ML estimates for materials that may not exist (not calculations).

Calculations on amorphous GeTe (atomic ratio Ge:Te = 25:75) with ML-r²SCAN+D3 (remark: a learned potential made the glass) yield a ΔE_f of 0.08 eV per atom.
Calculations on the K/InAs(110) contact with ML-DFT (r2SCAN) yield an interfacial energy γ of -0.50 J m⁻².
With ML-hybrid DFT (HSE06), we obtain for Mg2CdHg2S5 (space group I-42m, tetragonal) an estimated electronic band gap of 1.93 eV.
Calculations on Ni2GaAlS5 (space group P63mc, hexagonal) (at 300 K) with ML-r²SCAN+rVV10 yield a κ_L (isotopically pure) of 11.5 W m⁻¹ K⁻¹.
Calculations on Y3CAs2 (space group C2/c, monoclinic) with ML-r²SCAN+rVV10 yield an estimated electronic band gap of 0.00 eV.
Calculations on the (010) surface of NiAl4O7 (space group Cmcm, orthorhombic) with ML-r²SCAN+U yield a γ_surf of 1.49 J m⁻².
Calculations on Si3Ge(110) [P-4m2] [diamond structure (100)] with a BaTiO3(11-20) [R3m] overlayer with ML-r²SCAN+rVV10 with HSE06 band edges yield a VBO (BaTiO3 − Si3Ge) of -3.44 eV.
Calculations on Ca6CoSn2 (space group Fm-3m, cubic) with ML-DFT (r2SCAN) yield a Drude plasma frequency of 1.76 eV.